## RaPtFe (space group P6̄m2)
ML-r2SCAN+rVV10 results
ΔH_f: -0.26 eV/atom

## Y2Ta5Al3MoN5 (space group P3m1)
ML-r2SCAN results
ΔH_f: -1.07 eV/atom

## C₆H₅N₅ (space group Cc)
ML-r2SCAN+rVV10 results
ΔH_f: 0.11 eV/atom

## Hf₆Ti₂O (space group C2/m)
ML-r2SCAN results
ΔH_f: -0.63 eV/atom

## Ba₃CeTi₄O₁₂ (space group Pm)
ML-r2SCAN+U results
ΔH_f: -3.48 eV/atom

## Ti₆PdRh (space group Pm3̄)
ML-r2SCAN results
ΔH_f: -0.40 eV/atom

## Pr₆InSb₂Se₇ (space group Pc)
ML-r2SCAN+rVV10 results
ΔH_f: -1.84 eV/atom

## CuGe₂N₃ (space group Imm2)
ML-HSE06 results
ΔH_f: 0.07 eV/atom